Output of a DFT surrogate for real and hypothetical materials (not first-principles results):

Rb4InCuPSe7 (space group P1, triclinic) was studied in ML-hybrid DFT (HSE06), where its estimated E_gap equals 1.72 eV.